Q: What does ML-r2SCAN+rVV10 with HSE06 band edges give for the PtSe2(0001)/LaAsTe(100) contact (remark: this method failed a lab check)?
A: The electron barrier is 0.56 eV.

Q: What does ML-HSE06 give for RbAg2SbTeS2 [I4mm, No. 107]?
A: The estimated band gap is 1.10 eV.

Task: estimate the ML-HSE06 result for the (100) surface plane of MgMnS2 [Cmcm, No. 63] (from the bulk band edges).
Answer: ionization energy 6.47 eV

Q: What does ML-r2SCAN+rVV10 give for MnPd5Si [P4/mmm, No. 123]?
A: The bulk modulus is 173 GPa.